ML-r2SCAN gives Cl₉La₂NdO₃₆ (001) [P2₁/c, monoclinic] (from the bulk band edges) (remark: 4f levels left out) an ionization energy of 9.34 eV. ML-r2SCAN predicts that HoKO₃Zn [Cmcm, orthorhombic] has a hole effective mass of 2.11 m_e. ML-r2SCAN predicts that the (10-11) surface of FeV2B6 [P6/mmm] has a WF of 4.72 eV. ML-r2SCAN predicts that Ni2NB2 [Cmmm] has a mean linear CTE at 300 K of 7.8 ×10⁻⁶ K⁻¹. ML-r2SCAN+rVV10 predicts that amorphous As48Sb11Te27Se14 (remark: a learned potential made the glass) has an E-modulus of 21.1 GPa. ML-r2SCAN+rVV10 gives Ba₃Pt (001) [Cmcm, orthorhombic] a WF of 2.41 eV. ML-HSE06 predicts that Sr6Ga2Sn3Bi3P [P-1] has an estimated band gap of 0.34 eV. ML-HSE06 gives amorphous As56Sc44 oxide (remark: a learned potential made the glass) an estimated gap with tail states of 4.84 eV.